Estimated by a model fitted to DFT

{"formula": "HfZrO4", "sg": "Pc", "case": "Cd_Zr-K_Hf complex, an ordered alloy", "xc": "ML-HSE06", "remark": "shallow levels aren't counted", "ε(-3/-5) above the valence band maximum [eV]": 2.28}
{"formula": "ZrSiO4", "sg": "I41/amd", "case": "C on O's site next to Fe on Zr's site", "xc": "ML-HSE06", "remark": "shallow levels aren't counted", "depth of the -2/-3 level below the CBM [eV]": 1.86}
{"formula": "diamond", "case": "nearest-neighbour pair of an interstitial F atom and Ga occupying one C site", "xc": "ML-predicted HSE06", "complex binding energy for total charge 0 [eV]": 2.59}
{"formula": "rutile GeO2", "case": "V_O defect paired with one Ge atom in an interstitial position at nearest-neighbour distance", "xc": "ML-HSE06", "pair binding energy at total charge +6 [eV]": -2.13}
{"formula": "tetragonal rutile SnO2", "case": "nearest-neighbour configuration of Ge on the Sn sublattice and a single Si atom replacing Sn", "xc": "ML-HSE06", "remark": "shallow levels aren't counted", "+1/0 thermodynamic level (from VBM) [eV]": 0.72}
{"formula": "ferroelectric orthorhombic HfO2", "case": "substitutional As on the Hf site next to the C-on-O substitution", "xc": "surrogate HSE06", "remark": "shallow levels aren't counted", "energy of the -1/-3 transition above the valence band top [eV]": 4.24}
{"formula": "GaSb", "sg": "F-43m", "case": "carbon migration by the interstitial mechanism, zinc-blende, charge +2", "xc": "ML-predicted r2SCAN", "rate-limiting migration barrier [eV]": 0.76}
{"formula": "α-GaN", "case": "vacant nitrogen site beside an Y_Ga substitution", "xc": "estimated HSE06", "fixed-charge binding energy for Y_Ga(0) + v_N(+2) → Y_Ga–v_N(+2) [eV]": 0.56}
{"formula": "zinc-blende ZnS", "sg": "F-43m", "case": "Cu substituting for Zn and Cl substituting for S side by side", "xc": "ML-estimated HSE06", "binding energy (positive if they attract) (between neutral defects) [eV]": 3.35}
{"formula": "SiC", "sg": "P63mc", "case": "vacancy-mediated Mn_Si (V_Si partner) in the -2 charge state, 4H", "xc": "surrogate r2SCAN", "migration enthalpy [eV]": 3.48}
{"formula": "α-Al2O3", "case": "first-neighbour pair formed by one Ca atom in place of a host Al atom and W on the Al sublattice", "xc": "surrogate HSE06", "remark": "shallow levels aren't counted", "+1/0 charge-state transition energy above the VBM [eV]": 3.88}
{"formula": "wurtzite AlN", "sg": "P63mc", "case": "La_Al-S_N complex", "xc": "estimated HSE06", "binding energy for E_F pinned at mid-gap [eV]": 0.05}